1. ZrO2 with a TiSr overlayer: ML-r2SCAN (remark: a learned potential made the glass) work of adhesion W_ad for rigid separation 3.34 J m-2
2. Ti3AlC2 [P63/mmc], (0001) surface: an ML model of the study of adsorption in HSE06+D4 (starting from r²SCAN's structures) energy of adsorption of hydrogen from D4-corrected HSE06 -1.64 eV
3. (11-20)-oriented LaTlO3 surface [R3c]: ML-r2SCAN specific surface energy 0.86 J m-2
4. WB/Si(111) stack, with segregated Hf: ML-r²SCAN with HSE06 band edges (remark: this method failed a lab check) n-type Schottky barrier 0.48 eV
5. Pb(100)/1L-α-In2Se3 (tetrahedral In down) contact: ML-r²SCAN+rVV10 with HSE06 band edges (remark: this method failed a lab check) n-type Schottky barrier 0.16 eV
6. ZnZrSiO5 [Pcca]: ML-r²SCAN+rVV10 estimated VBM–CBM gap 4.39 eV
7. a-Ge0.33As0.31Se0.36: ML-r²SCAN+rVV10 (remark: a learned potential made the glass) ΔE_f -0.05 eV per atom
8. (310)-oriented BeSiAs2 surface [C222_1]: ML-r2SCAN ionization potential (IP) 5.34 eV
9. K(110) on GaN(11−20) (wurtzite structure): ML-r²SCAN+rVV10 with HSE06 band edges n-type Schottky barrier 0.61 eV
10. Co11Si5 [Pm-3m]: ML-PBEsol bulk resistivity at room temperature 21.0 μΩ-cm
11. (100)-oriented Mg2SnGeP4 surface [I-4]: ML-r²SCAN+rVV10 specific surface energy 1.02 J m-2
12. La6Mg18Ni3Ru8Rh [P1]: ML-r2SCAN ħω_p 2.03 eV
13. body-centered cubic elemental gallium [Im-3m], Ba at infinite dilution: ML-r2SCAN ΔH_sol (elemental solute reference) 1.18 eV
14. (010)-oriented MnFeTe3 surface [Pnma]: ML-r2SCAN r²SCAN adsorption energy of F 0.16 eV
15. a-Ti0.58Zr0.32Ba0.1O1.9: ML-r²SCAN with HSE06's shift (remark: a learned potential made the glass; this method failed a lab check) estimated E_g (Tauc) 4.27 eV
16. LaPt2Si2 [I4/mmm]: ML-r2SCAN B_0 149 GPa
17. RbLiZrS3 [P21/m], (100) surface: ML-r2SCAN ionization potential (IP) 3.09 eV
18. LiAlSi2O6 [C2/c], (11-1) surface, from the bulk band edges: ML-HSE06 ionization potential (IP) 9.26 eV
19. a-Nb0.78P0.22O2.5: ML-r²SCAN with HSE06's shift (remark: a learned potential made the glass; this method failed a lab check) estimated E_g (Tauc) 4.19 eV
20. hexagonal NdGa2(0001)/cubic GaSb(111)A stack, lattice match 3: ML-r²SCAN+rVV10 with HSE06 band edges (remark: this method failed a lab check; 4f levels left out) n-type Schottky barrier 0.40 eV
21. LaHf3N5 [C2/m]: ML-HSE06 estimated VBM–CBM gap 1.25 eV
22. lead sulphate (PbSO4) [Pnma], (021) slab: ML-r²SCAN+rVV10 ionization potential (IP) 7.58 eV
23. SrMnF6 [P-1], neutral V_Mn defect, Mn-rich: ML-r2SCAN E_form 14.58 eV
24. cubic BeS(111)B/cubic SrTiO3(110) heterointerface, lattice match 2: ML-r²SCAN+rVV10 with HSE06 band edges hole barrier from BeS into SrTiO3 1.49 eV
25. Al2O3 with a Sn3Pb overlayer: ML-r2SCAN (remark: a learned potential made the glass) work of adhesion W_ad for rigid separation 0.35 J m-2
26. K4V2O7 [P212121]: ML-r2SCAN static relative permittivity 7.8
27. Ba2IrTiO6 [P6_3/mmc]: ML-r2SCAN (remark: without LO-TO splitting) highest phonon wavenumber at q = 0 (without LO–TO splitting) 762 cm-1
28. fcc Pb(111)/perovskite LaLuO3(111) stack: ML-r²SCAN+rVV10 with HSE06 band edges (remark: this method failed a lab check) n-type Schottky barrier 3.31 eV
29. wolframite NiWO4(120)/rhombohedral ZrCl2(0001) junction: ML-r²SCAN+rVV10 (remark: this method failed a lab check) interface separation energy 0.29 J m-2
30. (100)-oriented SrGaS3 surface [C2/c]: ML-r²SCAN+rVV10 specific surface energy 0.44 J m-2
31. a-Si0.85Zr0.15O2: ML-r2SCAN (remark: a learned potential made the glass) ε(0) 4.92
32. SrHfO3/Sr0.5Pb0.5TiO3 on SrGeO3(001): an ML model of a dielectric-dependent hybrid + SOC (remark: this method failed a lab check) electron barrier from SrHfO3 into Sr0.5Pb0.5TiO3 -2.20 eV